Machine-learning estimates, not calculations

{"formula": "Fm3̄m palladium(110)/Im3̄m tungsten(110) junction", "xc": "estimated r²SCAN+rVV10", "work of interfacial separation [J/m^2]": 5.17}
{"formula": "Hf(0001) on Na2O(110) (antifluorite structure)", "xc": "estimated r²SCAN+rVV10", "remark": "this method failed a lab check: a work of adhesion's change between two substrates", "work of separation (WoS) [J/m^2]": 1.98}
{"formula": "Pm3̄m cesium bromide (100)/Fd3̄m zinc gallate (100) junction", "xc": "estimated r²SCAN+rVV10", "work of interfacial separation [J/m^2]": 0.93}
{"formula": "I4/mmm In(001) on Fm-3m Cu(110)", "xc": "estimated r²SCAN+rVV10", "work of interfacial separation [J/m^2]": 2.26}
{"formula": "P63/mmc Ru(0001) on I-42d CuInSe2(101)", "xc": "estimated r²SCAN+rVV10", "remark": "this method failed a lab check: work of separation", "work of interfacial separation [J/m^2]": 2.06}
{"formula": "P4/mmm MnIr(101)/Cmcm scandium monosilicide (001) junction", "xc": "estimated r²SCAN+rVV10", "work of interfacial separation [J/m^2]": 3.31}
{"formula": "P3̄m1 palladium ditelluride (0001)/Ama2 Sr₂GeSe₄(100) junction", "xc": "estimated r²SCAN+rVV10", "remark": "this method failed a lab check: work of separation", "work of interfacial separation [J/m^2]": 0.37}
{"formula": "Pm-3m TiIr3(111) on Pm-3m Pd3Sn(111)", "xc": "estimated r²SCAN+rVV10", "work of interfacial separation [J/m^2]": 4.2}
{"formula": "P63/mmc MnSb(10-11) on I-42d MgGeAs2(110)", "xc": "estimated r²SCAN+rVV10", "remark": "this method failed a lab check: work of separation", "work of interfacial separation [J/m^2]": 1.19}
{"formula": "chromium(110) deposited on ruthenium diboride-structured ruthenium diboride (110)", "xc": "estimated r²SCAN+rVV10", "remark": "this method has passed no lab check, and failed one on pairs that react", "work of separation (WoS) [J/m^2]": 4.81}
{"formula": "I4/m Ta₄N₅(001)/Pm3̄n trichromium silicide (100) junction", "xc": "estimated r²SCAN+rVV10", "work of interfacial separation [J/m^2]": 3.4}
{"formula": "Pnma Pt₃Ge₂(101)/Pm3̄n niobium-germanium(100) junction", "xc": "estimated r²SCAN+rVV10", "work of interfacial separation [J/m^2]": 4.02}
{"formula": "P4/mmm CoPt(100) on Ibam Ba2ZnAs2(010)", "xc": "estimated r²SCAN+rVV10", "remark": "this method failed a lab check: work of separation", "work of interfacial separation [J/m^2]": 1.66}
{"formula": "P4/mmm CoPt(101) on Fm-3m BaF2(110)", "xc": "estimated r²SCAN+rVV10", "remark": "this method failed a lab check: work of separation", "work of interfacial separation [J/m^2]": 0.44}
{"formula": "P6₃/mmc vanadium aluminum carbide (0001)/Fm3̄m calcium fluoride (111) junction", "xc": "estimated r²SCAN+rVV10", "remark": "this method failed a lab check: work of separation", "work of interfacial separation [J/m^2]": 0.62}
{"formula": "Fm3̄m aluminum(100)/Pnnm ruthenium diphosphide (101) junction", "xc": "estimated r²SCAN+rVV10", "remark": "this method failed a lab check: work of separation", "work of interfacial separation [J/m^2]": 2.41}
{"formula": "Cmcm NiB(111) on Fddd TiSi2(111)", "xc": "estimated r²SCAN+rVV10", "work of interfacial separation [J/m^2]": 2.31}
{"formula": "Fd-3m ZrW2(110) on Fd-3m LaNi2(110)", "xc": "estimated r²SCAN+rVV10", "work of interfacial separation [J/m^2]": 4.51}
{"formula": "I4/mcm Cr₅B₃(112)/Immm Rb₂PtS₂(011) junction", "xc": "estimated r²SCAN+rVV10", "remark": "this method failed a lab check: work of separation", "work of interfacial separation [J/m^2]": 1.5}
{"formula": "P4/mmm titanium aluminide (101)/P6₃/mmc potassium arsenide (0001) junction", "xc": "estimated r²SCAN+rVV10", "remark": "this method failed a lab check: work of separation", "work of interfacial separation [J/m^2]": 0.81}
{"formula": "P6₃/mmc titanium silicon carbide (101̄2)/P6₃/mmc zirconium(101̄1) junction", "xc": "estimated r²SCAN+rVV10", "work of interfacial separation [J/m^2]": 3.96}
{"formula": "P2₁/m tantalum triselenide (001)/Pbam Y₄C₅(010) junction", "xc": "estimated r²SCAN+rVV10", "work of interfacial separation [J/m^2]": 2}
{"formula": "I4/mcm pentamolybdenum trisilicide (110)/Pm3̄n V₃Sb(110) junction", "xc": "estimated r²SCAN+rVV10", "work of interfacial separation [J/m^2]": 5.39}
{"formula": "P6₃/mmc niobium gallium carbide (0001)/Im3̄m iron(110) junction", "xc": "estimated r²SCAN+rVV10", "work of interfacial separation [J/m^2]": 4.91}
{"formula": "P4₂/mnm germanium dioxide (100)/Pnnm calcium chloride (110) junction", "xc": "estimated r²SCAN+rVV10", "work of interfacial separation [J/m^2]": 0.57}
{"formula": "Pm3̄m TbZn(111)/P6₃/mcm Ta₅N₆(0001) junction", "xc": "estimated r²SCAN+rVV10", "work of interfacial separation [J/m^2]": 3.73}
{"formula": "Pm3̄m Ti₃AlN(110)/P2₁/m hafnium tritelluride (001) junction", "xc": "estimated r²SCAN+rVV10", "work of interfacial separation [J/m^2]": 3.35}
{"formula": "Fm3̄m potassium fluoride (100)/I4̄2m copper zinc germanium selenide (001) junction", "xc": "estimated r²SCAN+rVV10", "work of interfacial separation [J/m^2]": 0.33}
{"formula": "Fm3̄m terbium arsenide (100)/F4̄3m gallium antimonide (100) junction", "xc": "estimated r²SCAN+rVV10", "remark": "this method failed a lab check: work of separation", "work of interfacial separation [J/m^2]": 1.08}
{"formula": "P6̄2m Pt₂Ge(101̄0)/Pm3̄n V₃Sn(100) junction", "xc": "estimated r²SCAN+rVV10", "work of interfacial separation [J/m^2]": 4.28}
{"formula": "P6₃/mmc dysprosium(0001)/I4/mmm Gd₂BiO₂(101) junction", "xc": "estimated r²SCAN+rVV10", "work of interfacial separation [J/m^2]": 2.06}
{"formula": "P63/mmc Ti2AlN(0001) on P4/mmm FeNi(100)", "xc": "estimated r²SCAN+rVV10", "work of interfacial separation [J/m^2]": 5.15}